Surrogate-model predictions

estimated r2SCAN+rVV10 gives trigonal CaI2 (0001) covered by rhombohedral KYS2 (10-14) a work of separation of 0.23 J/m². estimated r2SCAN+rVV10 predicts that the MgGa2O4 (001)–Zn (0001) interface (remark: this method failed a lab check: a work of adhesion's change between two substrates) has a work of separation of 0.57 J/m². estimated r2SCAN+rVV10 predicts that tetragonal PbClF (001) covered by tetragonal YSi2 (001) (remark: this method failed a lab check: work of separation) has a work of separation of 0.61 J/m². estimated r2SCAN+rVV10 gives hexagonal YSi2 (10-10) covered by cubic Ba3SnO (100) a work of separation of 1.39 J/m². estimated r2SCAN+rVV10 gives cubic YB6 (111) covered by cubic NiSi2 (111) a work of separation of 1.73 J/m². estimated r2SCAN+rVV10 predicts that cubic Cu (111) covered by cubic TmMg (110) has a work of separation of 2.96 J/m². estimated r2SCAN+rVV10 predicts that cubic GaN (111)B covered by cubic Pt (111) (remark: this method failed a lab check: work of separation) has a work of separation of 2.53 J/m². estimated r2SCAN+rVV10 predicts that Pm-3m CoGa(110) on I-42d CuAlS2(101) (remark: this method failed a lab check: work of separation) has a work of separation of 1.15 J/m². estimated r2SCAN+rVV10 gives tetragonal NbRu (101) covered by cubic LaRu2 (111) a work of separation of 3.37 J/m². estimated r2SCAN+rVV10 predicts that tetragonal CdZnTe2 (100) [zincblende (110)] covered by monoclinic TaON (11-1) has a work of separation of 0.42 J/m². estimated r2SCAN+rVV10 gives P63/mmc Ti(10-10) on Cmcm YSi(010) a work of separation of 2.47 J/m². estimated r2SCAN+rVV10 predicts that cubic CaS (100) covered by hexagonal YCu5 (10-10) (remark: this method failed a lab check: work of separation) has a work of separation of 1 J/m².